Estimated by a model fitted to DFT

1. diamond cubic Si, sodium interstitial beside interstitial hydrogen: surrogate HSE06 (remark: shallow levels aren't counted) transition level above valence band (+2/0) 0.14 eV
2. alpha-Al2O3, substitutional In on the Al site directly beside a single Li interstitial: ML-HSE06 (remark: shallow levels aren't counted) +1/-1 level relative to the VBM 6.83 eV